Estimates from a network trained on simulations for possibly hypothetical materials (not first-principles results).

We ran ML-r²SCAN on orthorhombic PuAsS in Pnma and found that its elastic constant (C33) is 126 GPa.

We ran ML-r2SCAN+rVV10 on Bi4As3S in P42/m and found that its permittivity at 633 nm (ε2) is 41.

We ran ML-r²SCAN on monoclinic Ba₆Sr₂Sc₃Bi₁₆Pt₁₂Rh in P2₁/m and found that its bulk over shear modulus is 2.8.

When tetragonal La₂SiNiAg₈ in I4cm is calculated with ML-r²SCAN, the absorption of a small sphere in water (700 to 1350 nm) is 5.3 μm²/μm³.